Values estimated by a neural network.

Ag2Al2Te3S [C2], Al-site Cd, in the growth that favours it most by ML-r²SCAN with HSE06 band edges (remark: further charges may be stable) -> formation energy at the VBM for charge state -1 1.35 eV
CdRu4O8 [P-31m] by ML-r2SCAN -> DOS(E_F) 0.311 per eV per atom
Pb17H18FeO [P1] by ML-r²SCAN+rVV10 -> estimated direct band gap 0.71 eV
LaIr3AuB [P6/mmm] by ML-r2SCAN -> absorption cross section per unit volume of a small sphere in water from 400 to 700 nm 15.8 μm²/μm³
C5H8N2O5 [P-1] by ML-r²SCAN+rVV10 -> cohesive energy per atom 4.71 eV atom⁻¹
NiCu2Be6 [I41/amd] by ML-r²SCAN+rVV10 -> average volume per atom 8.75 Å^3/atom
Rb3Eu3Sc3Sb7Au3 [I-43d] by ML-r2SCAN -> elastic stiffness C11 72 GPa
Ce2AsCl3 [Ibam] by ML-r²SCAN+U -> average sound velocity 2.25 km s⁻¹
Li2CaP4O12 [P4/nbm] by ML-r2SCAN -> widest phononic band gap 92 cm-1
Co12IrGe3 [Pmmm] by ML-r2SCAN -> elastic stiffness C44 110.3 GPa
GeCrF7 [P21] by ML-r²SCAN+U+rVV10 -> magnetization 0.085 T
Ir6Ga2B [Fm-3m] by ML-r2SCAN -> Im ε_inter at ħω = 0.75 eV 34.4
C13H12Cl3N3Zn [P-1] by ML-r²SCAN+rVV10 -> average sound velocity 1.92 km s⁻¹
ordered ZnTe0.2S0.8 [I-4m2], neutral vacant Zn site by ML-r²SCAN+rVV10 -> change in net spin moment caused by a single vacancy 0.003 Bohr magnetons
LaIrSn3 [R-3m] by ML-r2SCAN -> reflectivity for light of wavelength 650 nm 53.3 %
LiMg3VO5 [Cm] by ML-r²SCAN+U and HSE06 -> piezoelectric coefficient d_33 maximized over crystal orientation 2.3 pC/N
Pmn21 Cu2ZnSiS4(010) on I4/mcm AgAuF4(110) by ML-r²SCAN+rVV10 -> potential step due to the interface dipole -0.55 eV
Sc6MnIn2 [P-62m] by ML-r2SCAN -> reflectivity for light of wavelength 450 nm 41.1 %
Ti3MnNiSn4Rh3 [R-3m] by ML-r2SCAN -> Im ε_inter at ħω = 0.75 eV 26.3
ZnGaBrCl2 [P21/m] by ML-r²SCAN+rVV10 -> hole density-of-states effective mass 3.90 m0
In2TiS5 [Pnma] by ML-r²SCAN shifted to the HSE06 gap -> static electronic birefringence 0.202
Y2GaCrO6 [P21/c], at 300 K by ML-r²SCAN+U -> C_V per unit volume 2.93 MJ/(m³ K)
LiLaCl4 [I41/a] by ML-r²SCAN and HSE06 -> electronic polarizability 14.5 Å³ per formula unit
Y3Hf3Ag6Bi5O21 [P-1] by ML-r2SCAN -> maximum phonon frequency 725 cm-1